Within ML-r2SCAN+rVV10, 1L α-In$_2$Se$_3$ (octahedral indium down) contacted by ruthenium(0001) is found to have an unrelaxed W$_{sep}$ of 2.13 J/m2.

Within ML-r2SCAN+rVV10, 1L arsenene contacted by gallium(010) is found to have an unrelaxed W$_{sep}$ of 0.92 J/m2.

1L bismuth selenide contacted by tin(100) was studied in ML-r2SCAN+rVV10, where its unrelaxed W$_{sep}$ equals 0.40 J/m2.

monolayer SnO on 1T-TaS2 was studied in ML-r2SCAN+rVV10, where its unrelaxed W$_{sep}$ equals 0.24 J/m2.

Within ML-r2SCAN+rVV10, 1L germanium monosulfide contacted by cobalt disilicide (110) is found to have an unrelaxed W$_{sep}$ of 1.81 J/m2.

1L zirconium trisulfide contacted by zirconium silicon selenide was studied in ML-r2SCAN+rVV10, where its unrelaxed W$_{sep}$ equals 0.30 J/m2.

1L antimonene contacted by cobalt disilicide (110) was studied in ML-r2SCAN+rVV10, where its unrelaxed W$_{sep}$ equals 1.36 J/m2.

1L lead iodide contacted by niobium diselenide was studied in ML-r2SCAN+rVV10, where its unrelaxed W$_{sep}$ equals 0.20 J/m2.

Within ML-r2SCAN+rVV10, 1L MoSSe (Se side down) contacted by aluminum(111) is found to have an unrelaxed W$_{sep}$ of 0.41 J/m2.

Within ML-r2SCAN+rVV10, 1L palladium disulfide contacted by silver(110) is found to have an unrelaxed W$_{sep}$ of 0.81 J/m2.

1L platinum ditelluride contacted by zirconium silicon selenide was studied in ML-r2SCAN+rVV10, where its unrelaxed W$_{sep}$ equals 0.32 J/m2.

1L WSi$_2$N$_4$ contacted by gallium(010) was studied in ML-r2SCAN+rVV10, where its unrelaxed W$_{sep}$ equals 0.26 J/m2.

1L palladium disulfide contacted by vanadium disulfide was studied in ML-r2SCAN+rVV10, where its unrelaxed W$_{sep}$ equals 0.31 J/m2.

monolayer ZrS3 on WSi2(110) was studied in ML-r2SCAN+rVV10, where its unrelaxed W$_{sep}$ equals 1.77 J/m2.

monolayer SnSe on Cu(110) was studied in ML-r2SCAN+rVV10, where its unrelaxed W$_{sep}$ equals 1.56 J/m2.

1L zirconium nitride chloride contacted by titanium disulfide was studied in ML-r2SCAN+rVV10, where its unrelaxed W$_{sep}$ equals 0.23 J/m2.

Within ML-r2SCAN+rVV10, 1L h-BN contacted by ruthenium(10-11) is found to have an unrelaxed W$_{sep}$ of 0.66 J/m2.

monolayer MoTe2 on Nb2CS2 was studied in ML-r2SCAN+rVV10, where its unrelaxed W$_{sep}$ equals 0.36 J/m2.

1L zirconium trisulfide contacted by gold(100) was studied in ML-r2SCAN+rVV10, where its unrelaxed W$_{sep}$ equals 0.63 J/m2.

1L α-In$_2$Se$_3$ (tetrahedral indium down) contacted by titanium carbide (100) was studied in ML-r2SCAN+rVV10, where its unrelaxed W$_{sep}$ equals 0.34 J/m2.

1L arsenene contacted by ruthenium(11-20) was studied in ML-r2SCAN+rVV10, where its unrelaxed W$_{sep}$ equals 4.71 J/m2.

Within ML-r2SCAN+rVV10, 1L bismuth telluride contacted by iridium(110) is found to have an unrelaxed W$_{sep}$ of 3.15 J/m2.

Within ML-r2SCAN+rVV10, 1L tin diselenide contacted by zirconium silicon telluride is found to have an unrelaxed W$_{sep}$ of 0.26 J/m2.

Within ML-r2SCAN+rVV10, monolayer PtSe2 on VTe2 is found to have an unrelaxed W$_{sep}$ of 0.29 J/m2.